These calculated values have been blurred a little, so none is exact

Compound, Space group, Case, Theory, Remark, Result
C (carbon), Fd-3m, O–vacancy pair (O_C–v_C), approximate HSE06, -, transition level above valence band (+1/0) 2.29 eV
rutile titanium dioxide, P42/mnm, "interstitial As (As_i) diffusion, +5 charge state", approximate r2SCAN, The test that the top is a first-order saddle didn't settle, migration barrier (along [0 0 1]) 0.78 eV
β-silicon nitride, -, Si vacancy defect (v_Si), approximate HSE06, v_Si can rearrange into a lower defect, transition level below conduction band (0/-1) 4.71 eV
ZB indium phosphide, -, N–vacancy defect pair (N_P–v_In), approximate HSE06, N_P–v_In(+3) can rearrange into a lower defect; the host may rearrange around N_P–v_In(+3); N_P–v_In can rearrange into a lower defect; v_In(0) can rearrange into a lower defect; the host may rearrange around v_In(0); v_In can rearrange into a lower defect, binding energy (positive if they attract) (N_P(0) + v_In(0) + 3 h⁺ → N_P–v_In(+3)) 2.08 eV
4H-silicon carbide, -, B–Sc defect pair (B_C–Sc_Si), approximate HSE06, B_C–Sc_Si(+3) can rearrange into a lower defect; B_C–Sc_Si(+3) has rearranged away from the named sites; B_C–Sc_Si can rearrange into a lower defect, binding energy (positive if they attract) (B_C(+1) + Sc_Si(0) + 2 h⁺ → B_C–Sc_Si(+3)) 2.19 eV
beta-gallium oxide, C2/m, Ca–N defect pair (Ca_Ga–N_O), approximate HSE06, -, binding energy (positive if they attract) (between neutral defects) 0.73 eV
monoclinic zirconia, P21/c, C–La defect pair (C_O–La_Zr), approximate HSE06, the host may rearrange around C_O–La_Zr(+5); C_O–La_Zr(+5) may not be converged, transition level above valence band (+5/+3) 2.34 eV
wurtzite GaN, P63mc, C on N's site next to Sc on Ga's site, approximate HSE06, -, transition level above valence band (+3/0) 0.97 eV
wurtzite aluminum nitride, -, S–vacancy defect pair (S_N–v_Al), approximate HSE06, S_N–v_Al can rearrange into a lower defect, transition level above valence band (+1/0) 1.12 eV
monoclinic hafnium oxide, -, Ba–Y defect pair (Ba_Hf–Y_Hf), approximate HSE06, Ba_Hf–Y_Hf(0) has rearranged away from the named sites; the host may rearrange around Ba_Hf–Y_Hf(0); the host may rearrange around Ba_Hf(0), binding energy (positive if they attract) (between neutral defects) 0.13 eV
diamond-cubic silicon, Fd-3m, "diffusion of Si-site Bi via Si vacancies, +1 charge state", approximate r2SCAN, "r2SCAN's barrier changed by -0.30 eV from the smaller supercell to the larger, so it may not be converged in the cell's size; In r2SCAN, at the lowest form, the triplet lies only +0.11 eV from the closed shell before it relaxes, and it has a path only in the smaller cell", migration barrier (in all three dimensions) 2.36 eV
InGaZnO4 (IGZO), P2/m, "Mg–Zn defect pair (Mg_Zn–Zn_Ga), long-range-ordered alloy", approximate HSE06, -, binding energy (positive if they attract) (Mg_Zn(0) + Zn_Ga(-1) → Mg_Zn–Zn_Ga(-1)) -0.23 eV
orthorhombic disilicon dinitride oxide, Cmc21, "interstitial C (C_i) diffusion, neutral", approximate r2SCAN, At the highest saddle the closed shell isn't the lowest electronic state, migration barrier (in all three dimensions) 3.61 eV
ordered Hf0.5Zr0.5O2, Pc, "N–Ta defect pair (N_O–Ta_Hf), long-range-ordered alloy", approximate HSE06, -, transition level above valence band (+3/+2) 2.05 eV
AlAs, F-43m, "Ga migration by the vacancy mechanism, zinc-blende, on Al's site, paired with a vacancy of Al, charge -3", approximate r2SCAN, -, migration barrier (in all three dimensions) 2.24 eV
Al2O3, C2/m, "Si migration by the vacancy mechanism, θ-phase, on Al's site, paired with a vacancy of Al, charge -2", approximate r2SCAN, -, migration barrier (along [0 1 0]) 3.3 eV
quartz (silica), P3221, C–Mg defect pair (C_Si–Mg_Si), approximate HSE06, C_Si–Mg_Si(+2) can rearrange into a lower defect; the host may rearrange around C_Si–Mg_Si(+2); the host may rearrange around C_Si–Mg_Si(+1); C_Si–Mg_Si can rearrange into a lower defect, transition level above valence band (+2/+1) 0.73 eV
bcc tantalum, Im-3m, diffusion of Ta-site In via Ta vacancies, approximate r2SCAN, -, migration barrier (in all three dimensions) 1 eV